Estimates from a network trained on simulations for possibly hypothetical materials (not calculations):

## Zr$_{13}$Pt$_{11}$Cu$_{2}$Pb$_{13}$ [P4/mmm, No. 123], neutral vacant Zr site (Va$_{\mathrm{Zr}}$), Zr-rich
ML-DFT (r2SCAN) results
formation enthalpy: 1.08 eV